Task: estimate the ML-DFT-r2SCAN result for tetragonal MgAg6Al (P4/mmm).
Answer: E_f -0.06 eV per atom

Q: What does ML-r2SCANh give for monoclinic CsNb3O5F6 (C2/c)?
A: The static dielectric constant κ is 22.0.

Task: estimate the ML-DFT-r2SCAN result for hexagonal Li3Ti8B18 (P-6m2).
Answer: average linear thermal expansion coefficient at 300 K 7.6 10⁻⁶/K

Task: estimate the ML-DFT-r2SCAN result for the B–Sn exchange defect in orthorhombic Nb3Sn2B4 (Immm) (charge: 0).
Answer: formation energy of a pair of neighbouring anti-site defects 3.82 eV

Task: estimate the ML-r2SCAN+rVV10 result for amorphous 42.4In2O3·27.1Ga2O3·30.5HfO2 (remark: a learned potential made the glass).
Answer: E 116 GPa

Q: What does ML-DFT-r2SCAN give for tetragonal H37C16N9 (P-421m)?
A: The average lattice thermal conductivity κ_L at 300 K without isotope scattering (Boltzmann transport equation, r2SCAN) is 1.27 W/(m K).

Q: What does ML-r2SCAN+rVV10 give for monoclinic Sr24Zr14Bi23 (Cm)?
A: The E_f is -0.78 eV per atom.

Task: estimate the ML-r2SCAN+rVV10 result for amorphous Fe83Si13Zr4 oxynitride with 44% N (remark: a learned potential made the glass).
Answer: density ρ 4.95 g/cm3

Q: What does ML-HSE06 on a learned potential's paths give for migration of the C vacancy in rhombohedral La(HCO2)3 (R3m) (ion charge: 2, path: the easiest)?
A: The activation energy for migration is 1.33 eV.

Q: What does ML-r2SCAN+rVV10 give for Pb4SbTeS4 (R3m)?
A: The conduction-band effective mass is 0.265 m_e.

Task: estimate the ML-r2SCAN+rVV10 result for V_Mg⁰ in monoclinic BaMg2AlSb3 (C2/m) (μ_Mg at the Mg-rich limit).
Answer: formation energy E_f 2.26 eV

Q: What does ML-DFT-r2SCAN give for monoclinic Ta4C3(201) (C2/m)?
A: The vacuum work function is 3.69 eV.